Estimates, from a fitted model

Columns: ML-estimated elastic constant C12 [GPa]; ML-estimated ΔH_f [eV/atom]; ML-estimated room-temperature thermal conductivity [W/m·K]
Ag7Se4 is 50, -0.13, 0.324
Fe0.85Ni3.15 is 150, -0.09, 104
Co0.84Mn0.16 is 140, -0.05, 58
SrZnPd is 37, -0.55, 40.4
ScSnAs is 52, -0.85, 17.6
Sn0.4983Mn0.4983Te is 22, -0.38, 1.20
PrNbTe4 is 24, -0.94, 1.57
Ga12Co11 is 150, -0.32, 48.0